Task: estimate the ML-r2SCAN result for a (112)-oriented SbTe₃Th₄ surface (P4/mmm).
Answer: work function 3.02 eV

Q: What does ML-r2SCAN give for AuGa₆Rh₆Sc₂Sr₃ (P3̄m1)?
A: The predicted band gap is 0.00 eV.

Task: estimate the ML-HSE06 result for CrHNbO3·2H2O (P212121).
Answer: predicted band gap 2.76 eV

Q: What does ML-r²SCAN+U give for Al₂GeO₄ (Imma)?
A: The effective hole mass is 1.35 m0.

Task: estimate the ML-r2SCAN result for RbFe2Co3F13 (Cm).
Answer: shear modulus 30.3 GPa

Q: What does ML-r²SCAN+rVV10 with HSE06 band edges give for a HfSiS contact to α-In₂Se₃ monolayer (tetrahedral In down) (remark: this method failed a lab check)?
A: The Schottky barrier height for electrons is 0.68 eV.

Q: What does ML-r²SCAN+rVV10 give for amorphous Te68Si14Sn12Zn6 oxide (remark: a learned potential made the glass)?
A: The Young modulus is 52.2 GPa.

Q: What does ML-r2SCAN give for BaInMg₂PtRh (Cmmm)?
A: The ρ(300 K) is 25.0 μΩ-cm.

Task: estimate the ML-r2SCAN result for V6AuNi5 (Immm).
Answer: plasma energy 3.67 eV

Q: What does ML-HSE06 give for a (010)-oriented La₂O₆Sr surface (Pc) (from the bulk band edges)?
A: The VBM depth below vacuum is 5.28 eV.

Q: What does ML-r2SCAN give for Mg₅Pd (P4/mmm)?
A: The plasma energy is 6.71 eV.

Task: estimate the ML-r²SCAN with HSE06 band edges result for a niobium vacancy in Nb₂O₇Sn (Cc) (remark: further charges may be stable).
Answer: (+/0) donor level above the valence band 1.26 eV